Neither calculated nor measured, every value below is a machine-learned model's estimate of what the named method would find. Some random noise has been added.

For one Co atom in an interstitial position at the Si(001) face beneath a layer of La5Si3 (relaxed from COD 1531377) (remark: an idealized interface), ML-estimated r2SCAN gives the interfacial segregation energy as -1.9 eV.
Modelling a vacancy on the Sb sublattice immediately neighbouring Hf on the Ga sublattice in zinc-blende GaSb with ML-estimated HSE06, one finds that the binding energy (neutral pair relative to its separate neutral parts, positive if bound) is about 2.0 eV.
The pairwise binding energy obtained with ML-estimated HSE06 for the 1NN complex of a single Ta atom replacing In with one As atom in place of a host P atom in zinc-blende InP (remark: all defects neutral) is 0.5 eV.
We consider Tl(0001) in contact with O-ended delafossite-type PtCoO2(0001) across an interface containing Mg at 1.22 monolayer coverage (remark: not checked against measurements), for which the ML-estimated r2SCAN interfacial work of separation (both surfaces relaxed, impurity retained by the one that binds it more strongly) is 1.2 J/m².
This section concerns substitutional Zn on the Si site and substitutional B on the Si site on neighbouring sites in β-Si3N4, whose pairing energy (isolated neutral defects minus neutral pair, positive if bound) in ML-estimated HSE06 is 1.1 eV.
Note on one Ta atom in an interstitial position trapped by a monovacancy with four Sn substituted in its first shell in Ge: sequential binding energy (energy with which the preformed neutral cluster holds one further neutral interstitial) with ML-estimated HSE06 is 2.1 eV.
